Learned estimates of DFT results for possibly hypothetical materials (not first-principles results)

[ML-r2SCAN meta-GGA] AlBaInO6 in Cc: hole effective mass = 5.9 mₑ
[ML-r2SCAN meta-GGA] CeMg2Sb2Sr2 in R-3m: formation energy from the elements = -0.74 eV per atom
[ML-r2SCAN meta-GGA] B2CNi2Tm in I4/mmm, (101) face: work function Φ = 2.77 eV
[ML-r2SCAN meta-GGA] Ag4As4Cu6Mg2S13 in I-42m, (110) face: valence band maximum below the vacuum level = 5.39 eV
[ML-r2SCAN meta-GGA] Y2Rh2Sb3 in C2/m: predicted Eg = 0.00 eV
[ML-r2SCAN meta-GGA] Ca3Ge5Lu2 in Cmcm: bulk elastic modulus = 63 GPa
[ML-r2SCAN on a learned potential's paths] AuGaGe2Si2 in P1, Si_i migration, path: the easiest: E_mig = 0.53 eV
[ML-r2SCAN on a learned potential's paths] Ge3Ni2Zn in R3m, Zn_i migration, path: the easiest: E_mig = 0.36 eV
[ML-r2SCAN meta-GGA] AlSb(110)–Co interface: energy per unit interface area = 1.56 J/m²
[ML-r2SCAN meta-GGA] BaNb4O11 in P6322, neutral O vacancy, O-rich: E_form = 4.53 eV
[ML-r2SCAN meta-GGA] AuCoSiTi in P4mm: unscreened plasma frequency = 3.80 eV
[ML-r2SCAN meta-GGA] AlInO5Sr2 in Cmc21: hole effective mass = 4.4 mₑ